According to ML-r2SCAN, Ca₂Cu₄GaSi₃ (space group No. 115) has a reflectance at 633 nm of 63.1 %.

According to ML-r2SCAN, ZrAu₈Zn₄ (space group No. 139) has a reflectance at 633 nm of 69.5 %.